Provenance: each value below was estimated by a machine-learned model emulating the named method, and none was calculated or measured. Some random noise has been added.

Density functional theory with surrogate r2SCAN+rVV10 puts the work of separation (relaxed separated slabs minus the joined interface, per unit area, with the impurity on its preferred side) for Cu(111) in contact with NiGe(111) (MnP structure) across an interface containing H at a dose of 9.8e14 cm^-2 (remark: this method has passed no lab check, and failed one on pairs that react) at about 1.5 J/m2.
Applied to an interface holding 1.4e15 atoms/cm² of Si between Cu(111) and BaO-ended BaZrO3(001) (cubic perovskite structure) (remark: this method failed a lab check: a work of adhesion's change between two substrates), surrogate r2SCAN+rVV10 gives the relaxed separation work as 1.09 J/m2.
Next is the interface between Ru(0001) and rock salt-type SrO(110) containing 0.39 ML of C (remark: this method failed a lab check: a work of adhesion's change between two substrates), where surrogate r2SCAN+rVV10 puts the work of separation (relaxed separated slabs minus the joined interface, per unit area, with the impurity on its preferred side) at 2.1 J/m².
[surrogate HSE06] The binding energy (neutral pair relative to its separate neutral parts, positive if bound) for S occupying one Ge site as a nearest neighbour of a substitutional Sr atom in Ge is 3.1 eV.
Using surrogate HSE06, we find that the defect-pair binding energy for the first-neighbour pair formed by the Zr-on-Si substitution and Sc on the Ge sublattice in SiGe (remark: all defects neutral) is 2.08 eV.
This section concerns Pd(001)/TiO2(110) (rutile structure) with an amount of B equivalent to 0.18 ML between film and substrate (remark: this method failed a lab check: a work of adhesion's change between two substrates), whose relaxed work of separation (cost per unit area of detaching the film, with the impurity on the more favourable face) in surrogate r2SCAN+rVV10 is 1.4 J/m2.
